Surrogate-model predictions for possibly hypothetical materials:

Formula, Space group, Case, Method, Remark, Result
CdZnS2, I-42d, -, ML-r2SCAN, -, "lattice contribution to the thermal conductivity at 300 K (directional average, single isotope per element, r2SCAN + BTE) 10.9 W m-1 K-1"
non-crystalline AlSbSe (atomic ratio Al:Sb:Se = 7:22:71), -, -, ML-r2SCAN+rVV10, a learned potential made the glass, formation energy relative to the pure elements -0.20 eV per atom
amorphous Si76N12H12 at 2.334 g/cm³, -, -, ML-r2SCAN+rVV10, a learned potential made the glass, formation energy relative to the pure elements 0.02 eV per atom
Hf(0001) on rutile-type SnO₂(100), -, -, ML-r2SCAN+rVV10 with HSE06 band edges, -, n-SBH -0.42 eV
Sc3CuGa, C2/m, "Ga and Cu on each other's sites, charge: 0", ML-r2SCAN, -, defect formation energy E_form of a closely spaced antisite pair 0.12 eV
I in Cu at 400 K, -, -, ML-r2SCAN, -, grain boundary segregation free energy -1.32 eV
amorphous Ta0.8Si0.2O1.6 on monolayer WSe2, -, -, ML-r2SCAN with hybrid band edges, a learned potential made the glass; this method failed a lab check, electron tunneling barrier 0.54 eV
Ti2Ge, I4/mcm, -, ML-r2SCAN, -, electrical resistivity at 300 K 29.0 μΩ cm
"non-crystalline Te–Nb–O (16.7 at.% Te, 14.2 at.% Nb and 69 at.% O)", -, -, ML-r2SCAN with HSE06's shift, a learned potential made the glass; this method failed a lab check, estimated Tauc gap 3.65 eV
Mg₂SiO₄(101) on CuInS₂(101), -, -, ML-r2SCAN+rVV10 with HSE06 band edges, -, valence band lineup (Mg₂SiO₄ measured from CuInS₂) -2.47 eV
InGaAs2, R3m, "As vacancy, in the growth that favours it most", ML-r2SCAN+rVV10 with HSE06 band edges, further charges may be stable, ΔHf (EF = E_VBM + Eg/2) 1.59 eV
"non-crystalline In–Ga–Sn–O (28.5 at.% In, 5.5 at.% Ga, 5.1 at.% Sn and 61 at.% O)", -, -, ML-r2SCAN+rVV10, a learned potential made the glass, formation energy relative to the pure elements -1.80 eV per atom